Neural-network predictions (not calculations).

ML-r²SCAN run on SrAu₂Sn in Cmcm finished: minimum reflectance of the dip = 52.1 %
ML-r²SCAN run on Ni₂CoSb in P4/mmm finished: minimum reflectance of the dip = 45.5 %